Bear in mind that Ca7Ir4Sn13 has an ML-estimated average atomic volume of 23.4 Å³ per atom.
Bear in mind that Al2Zn0.25Cd0.75S4 has an ML-estimated band gap of 3.58 electron volts.
Bear in mind that HfCu5Pt2 has an ML-estimated Vickers hardness of 3.97 GPa.
Bear in mind that HO3 (No. 148) has an ML-estimated direct bandgap of 4.42 electronvolts.
Bear in mind that ZnHg3(SI2)2 has an ML-estimated band gap of 2.04 electron volts.
Bear in mind that ErMoIr has an ML-estimated C11 of 240 GPa.
Bear in mind that Eu0.96Ba0.04O has an ML-estimated shear modulus G of 57 GPa.
Bear in mind that KCe5C2Br10 has an ML-estimated average atomic volume of 29.8 Å³ per atom.